# Output of a DFT surrogate for possibly hypothetical materials

ML-r2SCAN meta-GGA predicts that V9O21(PO4) (I212121) has a hole mass of 4 m_0.
ML-r2SCAN meta-GGA predicts that PdSiF6 (R-3) (at 300 K) has an isotope-pure lattice thermal conductivity (LTC) of 8 W/m-K.
ML-r2SCAN meta-GGA predicts that the ruthenium zinc silicide RuZnSi4 (I4/mcm, tetragonal) has a plasma energy of 2.2 eV.
ML-r²SCAN+D3 predicts that As8S61Se7Te24 glass (remark: a learned potential made the glass) has a per-atom formation energy of 0.1 eV atom⁻¹.
ML-r2SCAN meta-GGA predicts that Cu2TiAl (P63/mmc) (remark: without LO-TO splitting) has a highest optical phonon frequency at Γ of 340 1/cm.
ML-r²SCAN+D3 gives melt-quenched amorphous GaAsSe (atomic ratio Ga:As:Se = 8:18:74) (remark: a learned potential made the glass) a per-atom formation energy of -0.1 eV atom⁻¹.
ML-HSE06 hybrid DFT gives Li6Co5(P2O7)4 (P-1, triclinic) an estimated band gap of 4.6 eV.
ML-HSEsol gives YGa2LuO6 (C2/c) an estimated band gap of 5.0 eV.
ML-r2SCAN meta-GGA gives the (21-30) surface of LiSr3RuIrO9 (P63mc) a γ_surf of 0.8 J/m².
ML-r²SCAN with HSE06 band edges predicts that Fe on Hf's site in Ca2HfZrO6 (P21/c) (remark: further charges may be stable) has a (0/-1) acceptor level above the valence band of 1.8 eV.
ML-r2SCAN meta-GGA gives SrMgSbH (P4/m, tetragonal) an electron effective mass of 0.4 m_0.
ML-r²SCAN+rVV10 predicts that BiTe2AsOs2Se3 (R3m) has a plasma energy of 1.1 eV.
ML-r²SCAN+rVV10 with HSE06 band edges predicts that monolayer Sb2Te3 on 1T-TaSe2 (remark: this method failed a lab check) has a Schottky barrier height for electrons of 0.4 eV.
ML-r²SCAN+U predicts that Bi2NiCoO6 (P21/c) has a K_0 of 162 GPa.
ML-r²SCAN with HSE06's shift gives amorphous La67Co33 oxynitride with 9% N (remark: a learned potential made the glass; this method failed a lab check) an estimated Tauc optical gap of 3.6 eV.
ML-r2SCAN meta-GGA gives a (010) slab of magnesium cadmium cobalt sulfide Mg3Cd4Co2S10 (P-1, triclinic) a γ_surf of 0.5 J/m².
ML-r2SCAN meta-GGA predicts that the barium zinc tin oxide Ba7ZnSn12O32 (Cm, monoclinic) (at 300 kelvin) has an isotope-pure lattice thermal conductivity (LTC) of 5 W/m-K.
ML-r2SCAN meta-GGA predicts that intermetallic Nd3MgIn2 (P-3m1, trigonal) has a K_0 of 51 GPa.
ML-HSE06 + spin-orbit coupling predicts that In0.1875Al0.25Ga0.5625As/InxAl1−xAs (x = 0.5625) grown on InP(001) (remark: this method failed a lab check) has a CBM of In0.5625Al0.4375As relative to In0.1875Al0.25Ga0.5625As of 0.1 eV.
ML-r2SCAN meta-GGA predicts that melt-quenched amorphous Ga28.6Ti9.5O61.9 (remark: a learned potential made the glass) has a per-atom formation energy of -2.5 eV atom⁻¹.
ML-r2SCAN meta-GGA gives the a-SiO2/samarium oxide/a-HfO2 heterostructure with an interlayer cation sheet density of 10.9×10¹⁴ cm⁻² (remark: a learned potential made the glass; this method failed a lab check; the HfO2 is largely crystalline) a threshold voltage shift ΔV_th of -0.49 V.
ML-r2SCAN meta-GGA predicts that a neutral oxygen vacancy in sodium silver tantalum oxide NaAg3Ta4O12 (Pm, monoclinic) (O-rich limit) has an E_f of 4.8 eV.
ML-r²SCAN+rVV10 gives melt-quenched amorphous W19.1Al7Zr2O71.9 (remark: a learned potential made the glass) an energy of formation ΔE_f of -2.5 eV atom⁻¹.
ML-r²SCAN+rVV10 with HSE06 band edges gives monolayer HfS2 on Rh(110) (remark: this method failed a lab check) a Schottky barrier height for electrons of 0.6 eV.
ML-r2SCAN meta-GGA predicts that the zinc zirconium sulfide Zn3ZrS5 (Pmma, orthorhombic) has a static dielectric constant ε_0 of 18.
ML-HSE06 hybrid DFT predicts that Cs3RbPb2F8 (Cc) has an estimated band gap of 5.1 eV.
ML-r²SCAN+rVV10 gives 1L-arsenene in contact with TaN(110) an unrelaxed W_sep of 3.1 J/m².
ML-r2SCAN meta-GGA gives intermetallic CaLa4Al2 (Pnna, orthorhombic) a plasma energy of 1.6 eV.
ML-r²SCAN+rVV10 predicts that Pt3Sn(111) on SrF2(111) (fluorite structure) (remark: this method failed a lab check) has an interfacial cleavage energy of 0.5 J/m².
ML-r2SCAN meta-GGA gives the lanthanum copper tungsten oxide LaCuW2O8 (P-1, triclinic) a static dielectric constant ε_0 of 17.
ML-r²SCAN+rVV10 with HSE06 band edges predicts that MoB2(10-14) on top of Cu2ZnGeTe4(001) (remark: this method failed a lab check) has a Schottky barrier height for electrons of 0.1 eV.
ML-r2SCAN meta-GGA gives a (100) slab of yttrium zinc oxide Y2ZnO4 (C2/m, monoclinic) (from the bulk band edges) a VBM depth below vacuum of 6.5 eV.